Estimates, from a fitted model

# ML-estimated C_11 [GPa]; ML-estimated coefficient of linear thermal expansion [10⁻⁶/K]; ML-estimated atomic volume [Å³]; ML-estimated Debye temperature θ_D [K]
ScAlCo | 178 11.9 15.8 442
Li₀.₃Dy₀.₇ | 45.4 17.4 29 175
Ba₆ZrO₈ | 134 12.7 20 311
IF | 16.7 42.1 25 138
ZnH2 | 38.5 22.7 11.1 326
Ru₀.₉₁Se₀.₂Te₁.₈ | 233 9.4 22 326
Fe0.18Ni0.82 (Fm-3m) | 240 12.0 11.1 454
AlAsS₄ | 39.4 13.0 24 244
Nb₀.₁Mo₀.₉ | 456 5.7 15.7 440
Cu₂O₄Si | 266 9.2 10.6 479
BaP | 66 14.1 33 223
GeC (P6₃mc) | 438 3.3 11.9 738
ZnBrF | 75 19.6 19.9 224
Mn₀.₄Ru₀.₆O | 275 8.0 11.0 420
Nb₀.₇₇Mo₀.₂₃ | 285 7.1 17.3 297
Cu0.5Pd0.5Te2 (P-3m1) | 107 14.1 24 202
MgCd3AgSbSe6 | 67 11.9 26 182
TiB1.8124Al0.1576 | 574 7.7 9.1 1121
MnW₂B₂C | 530 7.0 9.9 511
In₂Sn₂S₇ | 71 11.3 23 233
F₂ | 6.3 44.1 15.2 157
CIr (Fm3̄m) | 605 6.1 10.4 343
Cs₀.₉₆Rb₀.₀₄F | 44.7 33.2 27 172